Surrogate-model predictions

[ML-estimated r2SCAN+rVV10] P63/mmc Ti2InN(0001)/Pnma BiF3(010) interface (remark: this method failed a lab check: work of separation): work of separation = 3.48 J/m^2
[ML-estimated r2SCAN+rVV10] P63/mmc WS2(0001)/Fm-3m BaO(100) interface: work of separation = 0.43 J/m^2
[ML-estimated r2SCAN+rVV10] Pm-3m Ti3AlN(110)/Cmcm Sr2Ta2O7(010) interface (remark: this method failed a lab check: work of separation): work of separation = 2.85 J/m^2
[ML-estimated r2SCAN+rVV10] P6322 Ni3N(10-11) on P6/mmm BaAg5(10-10): work of separation = 2.48 J/m^2
[ML-estimated r2SCAN+rVV10] P6/mmm YGa2(0001)/P41212 SiO2(101) interface (remark: this method failed a lab check: work of separation): work of separation = 2.99 J/m^2
[ML-estimated r2SCAN+rVV10] Fm-3m Co2MnSn(110) on P4mm PbTiO3(100) (remark: this method failed a lab check: work of separation): work of separation = 1.7 J/m^2
[ML-estimated r2SCAN+rVV10] Pmmn CuTe(001)/P-6m2 ZrTe(10-11) interface: work of separation = 1.27 J/m^2
[ML-estimated r2SCAN+rVV10] P4mm BaTiO3(110) on Pm-3m KZnF3(110): work of separation = 2.23 J/m^2
[ML-estimated r2SCAN+rVV10] R-3m Ti5Al2C3(0001)/P-6m2 MoP(10-10) interface: work of separation = 4.54 J/m^2
[ML-estimated r2SCAN+rVV10] I-42m Cu2ZnGeSe4(001)/I41/a BaWO4(001) interface: work of separation = 0.56 J/m^2
[ML-estimated r2SCAN+rVV10] Fm-3m Pt(100)/R-3m B13C2(01-12) interface: work of separation = 5.05 J/m^2
[ML-estimated r2SCAN+rVV10] P63/mmc Hf(0001)/Fm-3m PbSe(100) interface (remark: this method failed a lab check: work of separation): work of separation = 2.67 J/m^2
[ML-estimated r2SCAN+rVV10] Pm-3m Pd3Sn(100)/Fm-3m CdF2(111) interface (remark: this method failed a lab check: work of separation): work of separation = 0.75 J/m^2
[ML-estimated r2SCAN+rVV10] Pm-3n W(110)/Pm-3m LaPb3(110) interface: work of separation = 2.7 J/m^2
[ML-estimated r2SCAN+rVV10] Pmn21 TaIrTe4(001) on Cmcm FeAl6(111): work of separation = 0.61 J/m^2
[ML-estimated r2SCAN+rVV10] I4/mmm WSi2(101)/P63/mmc Tl(0001) interface: work of separation = 1.42 J/m^2
[ML-estimated r2SCAN+rVV10] Pm-3m BaNbO3(110)/I-42d CuAlSe2(101) interface (remark: this method failed a lab check: work of separation): work of separation = 1.02 J/m^2
[ML-estimated r2SCAN+rVV10] CuPd(110) bonded to KBr(110) (remark: this method failed a lab check: a work of adhesion's change between two substrates): work of separation = 0.64 J/m^2
[ML-estimated r2SCAN+rVV10] Im-3m Fe(110) on F-43m CdS(110) (remark: this method failed a lab check: work of separation): work of separation = 1.83 J/m^2
[ML-estimated r2SCAN+rVV10] I4/m Zr5Te4(110) on Fm-3m LiI(100) (remark: this method failed a lab check: work of separation): work of separation = 0.42 J/m^2
[ML-estimated r2SCAN+rVV10] P42/mnm SnO2(100)/C2/m As2Te3(001) interface: work of separation = 0.36 J/m^2
[ML-estimated r2SCAN+rVV10] Fm-3m ThP(100)/Cmcm Hf3AlN(021) interface: work of separation = 2.35 J/m^2
[ML-estimated r2SCAN+rVV10] P-31c Ti3O(10-11) on Im-3m Nb(110): work of separation = 3.82 J/m^2
[ML-estimated r2SCAN+rVV10] Im-3m Na(110) on R-3m SrSn2As2(0001): work of separation = 0.59 J/m^2